Estimates, from a fitted model

Columns: ML-estimated band gap E_g [eV]; ML-estimated bulk modulus K [gigapascals]; ML-estimated Debye temperature θ_D [K]; ML-estimated linear thermal expansion coefficient [10⁻⁶/K]
Sr2Si5N8, 4.28 160 673 5.2
Sn0.51Ge0.49S, 1.37 39.6 239 13.5
InAs0.48Sb0.52, 0.12 53 222 4.8
SBi2Br2O11, 3.92 42.0 238 24.0
tetragonal RbAg5Te3 (#136), 0.62 35.2 139 26.7
CsAs0.95P0.05WO6, 3.55 58 302 10.8
CoSi3Br3O15, 3.38 37.5 348 19.2
CuSbSCl2, 1.72 35.3 228 16.2
Tl2ZnGeTe4, 0.74 22.9 138 16.8
monoclinic Sr5Bi2O11 (#5), 2.40 101 348 11.9
Mg3Zn5In2S11, 3.38 63 301 7.1
Li2Sr3S4, 3.96 48.7 338 17.5
Tl2SiO3, 3.24 30.9 197 17.3
Rb3LiSn0.8Zr0.2O4, 3.74 41.8 255 22.4
BiTiKO4, 3.24 56 322 11.8
Na2Mg3(SnS4)2, 2.71 37.4 288 15.4
Tb2Sn3Se2S4, 1.08 51 233 13.4
K3BaCs7O6, 2.16 22.6 141 26.3
WSO, 1.87 99 313 6.1
NaInSe1.3S0.7, 2.57 42.2 243 19.6
monoclinic Mn0.92Co0.08PS3 (#12), 2.71 33.2 250 12.8
MoH2PdO5, 2.29 36.1 271 16.2
SnS1.9Se0.1, 2.06 30.7 230 11.2
CaZrO0.33S2.67, 2.33 78 352 12.1
cubic Cd0.25Mn0.75O (#225), 2.62 142 434 11.6
Ni(SbTe2)2, 0.18 35.9 165 17.6
In0.99Al0.01As0.01P0.99, 1.38 69 303 4.8
SnI0.4Bi1.6Te4, 0.32 32.6 152 17.1
GaP0.69Sb0.31, 1.70 78 370 5.8
Cd2SnSe4, 1.51 30.4 175 9.0
NaHoCdSe3, 2.44 38.6 199 15.3
Bi0.5Cs0.5Ti0.4Zr0.6O3, 3.23 87 338 7.9